Estimated by a model fitted to DFT

Task: estimate the ML-predicted HSE06 result for Li in place of one Si atom next to interstitial H in low quartz (SiO2).
Answer: binding energy (positive if they attract) (Li_Si(0) + H_i(+1) → Li_Si–H_i(+1)) 2.18 eV